# A fitted model's guesses for known or invented materials (not simulated directly)

At the ML-r²SCAN level, Ga$_2$Pt$_9$Ta (space group #123) shows an optical reflectivity R at 650 nm of 58.7 %.
At the ML-r²SCAN level, α-Gd$_2$NCl$_3$ shows a logarithmic volume derivative of the magnetic moment of 0.01.